Read every value below as a machine-learned estimate of what the stated method would give, not as a calculation or measurement. Some random noise has been added.

The entry for Si on B's site next to interstitial Ta in h-BN (P63/mmc) records the estimated HSE06 hybrid DFT pairing energy (> 0 is attractive) for neutral defects as 1.65 eV.
Note on Fe at an interstitial site adjacent to a missing Ga atom in ZnGaInO4 (No. 10, ordered alloy): binding energy (positive if they attract) (between neutral defects) with estimated HSE06 hybrid DFT is about 8.1 eV.
What does estimated HSE06 hybrid DFT give for the complex binding energy for neutral defects (positive means attraction) of a tellurium–antimony defect pair (Te(O)–Sb(O)) in bixbyite diindium trioxide (Ia-3)? 0.3 eV.
Q: What is the estimated HSE06 hybrid DFT binding energy for neutral pair from neutral constituents (positive if bound) for a complex of a hafnium-on-aluminum substitution and a sulfur-on-oxygen substitution (HfAl–SO) in corundum (Al2O3)? A: about -0.1 eV.
Method: estimated HSE06 hybrid DFT; property: E_b (positive if bound) for neutral pair from neutral constituents; structure: the Fe(i)-Ca(W) complex in 2H-WS2 (#194); value: about 1.64 eV.
The entry for the B_i–S_O complex in monoclinic gallium oxide records the estimated HSE06 hybrid DFT binding energy (positive if they attract) (between neutral defects) as about -0.3 eV.
The short answer is that the estimated HSE06 hybrid DFT pair binding energy (positive means attraction) for neutral defects for a vacancy–S defect pair (V$_{O}$–S$_{O}$) in alpha-quartz silicon dioxide (P3$_2$21) is 0.3 eV.
System: the Hf-vacancy pair (Hf$_{\mathrm{N}}$–V$_{\mathrm{O}}$) in sinoite (Si$_2$N$_2$O); functional: estimated HSE06 hybrid DFT; pairing energy (> 0 is attractive) for neutral defects: about 2.72 eV.
The estimated HSE06 hybrid DFT prediction for the pair binding energy (positive if bound) for neutral pair from neutral constituents of Ba on B's site next to interstitial S in cubic BAs (F-43m) is 2.2 eV.
Our estimated HSE06 hybrid DFT estimate of the pair binding energy for neutral defects (positive means attraction) for the Fe-In pair (Fe_La–In_La) in hexagonal La2O3 is 0.5 eV.
Q: What is the estimated HSE06 hybrid DFT E_bind (neutral pair from neutral constituents, positive if bound) for P on Ga's site next to Pd on Ga's site in zinc-blende GaSb (F-43m)? A: 0.6 eV.
